Predictions of a model fitted to DFT for possibly hypothetical materials (not calculations).

Within an ML model of a learned potential, a-GaS (atomic ratio Ga:S = 12:88) is found to have a mass density ρm of 2.27 g/cm3.

Within an ML model of a learned potential, a-Si–Y–Ta–Sc–O–N (15.4 at.% Si, 12.5 at.% Y, 5 at.% Ta, 2.9 at.% Sc, 60.4 at.% O and 3.9 at.% N) is found to have a mass density ρm of 4.42 g/cm3.

Within an ML model of a learned potential, amorphous As59La28Y13 oxide is found to have a mass density ρm of 4.69 g/cm3.

a-GaAsTeS (atomic ratio Ga:As:Te:S = 16:38:4:42) was studied in an ML model of a learned potential, where its mass density ρm equals 3.73 g/cm3.

Within an ML model of a learned potential, amorphous La52Se36Al12 oxynitride with 28% N is found to have a mass density ρm of 5.28 g/cm3.

Within an ML model of a learned potential, a-Si–Sr–Sc–O–N (24.4 at.% Si, 14 at.% Sr, 1.6 at.% Sc, 49.8 at.% O and 10.2 at.% N) is found to have a mass density ρm of 3.34 g/cm3.

Within an ML model of a learned potential, a-GaSbTeSe (atomic ratio Ga:Sb:Te:Se = 7:16:64:13) is found to have a mass density ρm of 5.71 g/cm3.

Within an ML model of a learned potential, a-Al–La–O (27.2 at.% Al, 12.8 at.% La and 60 at.% O) is found to have a mass density ρm of 4.23 g/cm3.

amorphous Ge88Mg12 oxynitride with 30% N was studied in an ML model of a learned potential, where its mass density ρm equals 3.78 g/cm3.

Within an ML model of a learned potential, amorphous Ge15Si18S67 is found to have a mass density ρm of 1.91 g/cm3.

Within an ML model of a learned potential, a-AsSbTeS (atomic ratio As:Sb:Te:S = 27:20:46:7) is found to have a mass density ρm of 5.49 g/cm3.

Within an ML model of a learned potential, a-Si–Al–Ta–O–N (20.7 at.% Si, 12.7 at.% Al, 2.9 at.% Ta, 55.4 at.% O and 8.3 at.% N) is found to have a mass density ρm of 3.00 g/cm3.